Machine-learning estimates, not calculations

According to ML-predicted r2SCAN+rVV10, tetragonal CrO$_2$ (100) on tetragonal InGaP$_2$ (001) [zincblende (100)] (remark: this method failed a lab check: work of separation) has a work of separation of 0.89 J/m².

At the ML-predicted r2SCAN+rVV10 level, CsCl-type PrCd (100) on cubic SrTe (100) (remark: this method failed a lab check: work of separation) shows a work of separation of 0.65 J/m².